Values estimated by a neural network for known or invented materials (not first-principles results):

[ML-HSE06 hybrid DFT] Cs3InGe2O7 [C2/c], (101) surface, from the bulk band edges: E_vac − E_VBM = 5.71 eV
[ML-r2SCAN+rVV10] MgZnSi2As4 [I-4], (211) surface: γ_surf = 0.93 J/m^2
[ML-r2SCAN with HSE06 band edges] V3Sn on GaN(0001) (remark: this method failed a lab check): Schottky barrier Φ_n = 0.46 eV
[ML-r2SCAN+rVV10 with HSE06 band edges] trigonal BaMg2P2(0001)/rhombohedral AgScO2(01-12) interface: valence-band offset (film minus the substrate) = 1.65 eV
[ML-r2SCAN with hybrid band edges] PrPO4 in contact with single-layer WSe2 (remark: a learned potential made the glass; this method failed a lab check; 4f levels left out): conduction-band offset (insulator minus the semiconductor) = 2.72 eV
[ML-r2SCAN meta-GGA] tetragonal Pb3PIr4O14 [I4mm, no. 107], neutral vacant O site, oxygen-rich environment: E_form = 1.06 eV
[ML-r2SCAN with HSE06 band edges] BaHf2O5 [C2/m], interstitial H, in the growth that favours it most (remark: further charges may be stable): energy of defect formation with the Fermi level at the gap centre = 0.51 eV
[ML-HSE06 with spin–orbit coupling] In0.625Al0.0625Ga0.3125As/In0.75Ga0.25P heterojunction, (001) orientation, at the in-plane lattice constant of In0.75Al0.25As (remark: this method failed a lab check): valence-band offset (first layer minus the second layer) = 0.24 eV